Machine-learning estimates, not calculations

We ran ML-estimated r2SCAN+rVV10 on Ti2N (110) (P42/mnm) covered by Ni2In3 (01-11) (P-3m1) and found that its work of separation is 3.11 J/m².
We ran ML-estimated r2SCAN+rVV10 on Li (111) (Im-3m) covered by MnSb (10-10) (P63/mmc) and found that its work of separation is 1.81 J/m².
We ran ML-estimated r2SCAN+rVV10 on Te (10-10) (P3121) covered by Ta2Si (211) (I4/mcm) (remark: this method failed a lab check: work of separation) and found that its work of separation is 2.17 J/m².
We ran ML-estimated r2SCAN+rVV10 on PdCoO2 (01−12) covered by Bi (0001) (remark: this method has passed no lab check, and failed one on pairs that react) and found that its work of separation is 0.76 J/m².
We ran ML-estimated r2SCAN+rVV10 on SnO2 (100) (P42/mnm) covered by NdTe (100) (Fm-3m) (remark: this method failed a lab check: work of separation) and found that its work of separation is 1.83 J/m².
When SrAg5 (0001) (P6/mmm) covered by Al (100) (Fm-3m) is calculated with ML-estimated r2SCAN+rVV10, the work of separation is 2.1 J/m².
We ran ML-estimated r2SCAN+rVV10 on Re(0001) on TiSi(210) (FeB structure) (remark: this method has passed no lab check, and failed one on pairs that react) and found that its work of separation is 4.23 J/m².
We ran ML-estimated r2SCAN+rVV10 on K2SnCl6 (111) (Fm-3m) covered by GaS (0001) (P63/mmc) and found that its work of separation is 0.23 J/m².
When Zr-terminated CaZrO3 (010) covered by TiAl (101) is calculated with ML-estimated r2SCAN+rVV10 (remark: this method failed a lab check: a work of adhesion's change between two substrates), the work of separation is 1.85 J/m².
We ran ML-estimated r2SCAN+rVV10 on CaSnO3 (01-12) (R-3) covered by V3B2 (110) (P4/mbm) (remark: this method failed a lab check: work of separation) and found that its work of separation is 3.12 J/m².
When AlSb (110) (F-43m) covered by MgPd (110) (Pm-3m) is calculated with ML-estimated r2SCAN+rVV10 (remark: this method failed a lab check: work of separation), the work of separation is 1.59 J/m².
We ran ML-estimated r2SCAN+rVV10 on Rh(111) on TiO2(001) (brookite structure) (remark: this method failed a lab check: a work of adhesion's change between two substrates) and found that its work of separation is 1.45 J/m².
When Ag2BaSnSe4 (010) (I222) covered by Na2Se (111) (Fm-3m) is calculated with ML-estimated r2SCAN+rVV10, the work of separation is 0.22 J/m².
We ran ML-estimated r2SCAN+rVV10 on AgScSe2 (10-12) (P-3m1) covered by V (110) (Im-3m) (remark: this method failed a lab check: work of separation) and found that its work of separation is 2.48 J/m².
When WSi-terminated W5Si3 (110) covered by Sr (001) is calculated with ML-estimated r2SCAN+rVV10 (remark: this method has passed no lab check, and failed one on pairs that react), the work of separation is 1.94 J/m².
We ran ML-estimated r2SCAN+rVV10 on Au (111) (Fm-3m) covered by MoO2 (100) (P21/c) and found that its work of separation is 1.12 J/m².
When MnS (100) (Fm-3m) covered by PdSi (011) (Pnma) is calculated with ML-estimated r2SCAN+rVV10 (remark: this method failed a lab check: work of separation), the work of separation is 1.04 J/m².
We ran ML-estimated r2SCAN+rVV10 on Cu15Si4 (110) (I-43d) covered by TaSi2 (10-10) (P6422) and found that its work of separation is 3.76 J/m².
We ran ML-estimated r2SCAN+rVV10 on HfGeTe4 (010) (Cmc21) covered by FePt (001) (P4/mmm) (remark: this method failed a lab check: work of separation) and found that its work of separation is 2.2 J/m².
When TaN (100) (Fm-3m) covered by Nb4N5 (100) (I4/m) is calculated with ML-estimated r2SCAN+rVV10, the work of separation is 2.6 J/m².
We ran ML-estimated r2SCAN+rVV10 on Ba4Sb2O (001) (I4/mmm) covered by Sb (0001) (R-3m) (remark: this method failed a lab check: work of separation) and found that its work of separation is 0.47 J/m².
When TaO2 (110) (P42/mnm) covered by LaMg (100) (Pm-3m) is calculated with ML-estimated r2SCAN+rVV10, the work of separation is 2.34 J/m².
When Ti2AlN (0001) (P63/mmc) covered by Mo (110) (Im-3m) is calculated with ML-estimated r2SCAN+rVV10, the work of separation is 5.78 J/m².
We ran ML-estimated r2SCAN+rVV10 on YbHg (100) (Pm-3m) covered by Lu (0001) (P63/mmc) and found that its work of separation is 2.5 J/m².
We ran ML-estimated r2SCAN+rVV10 on BiOI (001) (P4/nmm) covered by GaAs (100) (F-43m) and found that its work of separation is 0.34 J/m².
When LaOBr (001) (P4/nmm) covered by Co (0001) (P63/mmc) is calculated with ML-estimated r2SCAN+rVV10 (remark: this method failed a lab check: work of separation), the work of separation is 0.37 J/m².
When Fm-3m Rb2O(110) on Immm Li2PdO2(001) is calculated with ML-estimated r2SCAN+rVV10, the work of separation is 0.88 J/m².
We ran ML-estimated r2SCAN+rVV10 on Ca(111) on Sc-ended ScB2(11−21) (aluminium diboride structure) (remark: this method has passed no lab check, and failed one on pairs that react) and found that its work of separation is 1.36 J/m².
We ran ML-estimated r2SCAN+rVV10 on PbS (110) (Fm-3m) covered by Ir2Si (010) (Pnma) (remark: this method failed a lab check: work of separation) and found that its work of separation is 1.6 J/m².
When TiSi2 (010) (Cmcm) covered by Pb (111) (Fm-3m) is calculated with ML-estimated r2SCAN+rVV10, the work of separation is 1.81 J/m².
When I4/mmm ZrAl3(101) on R-3m Sr2NI(10-14) is calculated with ML-estimated r2SCAN+rVV10 (remark: this method failed a lab check: work of separation), the work of separation is 1.34 J/m².
When YRh2 (110) (Fd-3m) covered by NdZn (110) (Pm-3m) is calculated with ML-estimated r2SCAN+rVV10, the work of separation is 3.33 J/m².